Estimates, from a fitted model

Columns: ML-estimated Debye temperature θ_D [K]; ML-estimated average atomic volume [Å³]; ML-estimated enthalpy of formation [eV/atom]; ML-estimated bulk modulus [GPa]
Rb3TmCd3P4 is 219, 27.3, -0.63, 35.9
B1 Fe6 Pd6 is 340, 13.07, -0.17, 182
Ta<sub>0.97</sub>Nb<sub>0.03</sub>Fe<sub>1.23</sub>Te<sub>3</sub> is 183, 24.1, -0.31, 35.9
Cu0.7Pd1.3 (Pm-3m) is 292, 13.78, -0.08, 172
Cu<sub>0.47</sub>Pt<sub>0.53</sub> (#225) is 301, 13.60, -0.11, 214
P1 Pd1 Pr1 is 282, 20.0, -1.36, 106
Er12Co2.78In2.22 is 209, 25.5, -0.35, 60
Na2Sr4Ge2O9 is 397, 14.81, -2.67, 73
Fe3 N1 Sn1 is 365, 11.84, -0.10, 162
Li2 P1 Sn1 is 337, 18.36, -0.53, 39.5
Sr8Ga10.41Si35.59 is 390, 20.2, -0.22, 75
Ba5 Cu2 O2 Ru4 is 171, 24.7, -0.71, 49.9
SmPt2Al3 is 334, 17.79, -1.05, 136
Ge1 Mn2 Rh1 is 336, 13.68, -0.37, 145
Zr<sub>0.1</sub>Si<sub>0.9</sub>O<sub>2</sub> is 612, 13.38, -3.18, 66
Lu6GaNiBO13 is 411, 11.93, -3.30, 170
Ag1 La1 Si3 is 377, 19.47, -0.45, 92
O19 Re8 Ti20 is 472, 11.73, -2.14, 223
Co1 Ni4 Yb1 is 349, 13.27, -0.25, 153
DyNi2Fe is 271, 15.25, -0.30, 114
Dy<sub>0.02</sub>Y<sub>0.98</sub>Ni<sub>2</sub>Si<sub>2</sub> is 450, 14.96, -0.82, 139
Mn3 Sn2 Te6 (#163) is 149, 28.6, -0.39, 28.9
Fe(SH)3 is 296, 14.85, -0.33, 21.5
O1 Si2 is 527, 16.45, -1.06, 66
H2 Na2 O9 S2 Sr1 is 389, 11.94, -2.01, 43.7
Cd1 Mg2 P2 is 355, 20.3, -0.62, 61
DyGaRh4 is 307, 16.24, -0.59, 178
B12 Ba1 is 1016, 8.99, -0.26, 182
Ag12Sb4S13 is 127, 22.1, -0.21, 27.3
Zn<sub>0.92</sub>Co<sub>0.08</sub>O is 421, 11.89, -1.75, 143
P<sub>0.93</sub>Ag<sub>0.07</sub> is 329, 20.6, -0.04, 29.6
Tl3CrPdSBr6 is 126, 28.2, -0.77, 21.7